Estimated by a model fitted to DFT

Calculations on a single H interstitial in the first coordination shell of Sc at a site normally held by La in hexagonal La2O3 (P-3m1) with ML-predicted HSE06 yield a binding energy associated with Sc_La(0) + H_i(-1) → Sc_La–H_i(-1) of 0.17 eV. Calculations on a complex of Be in place of one Si atom and a Mg atom occupying a Si site in orthorhombic Si2N2O with ML-estimated HSE06 (remark: shallow levels aren't counted) yield a -3/-4 thermodynamic level (from VBM) of 3.64 eV.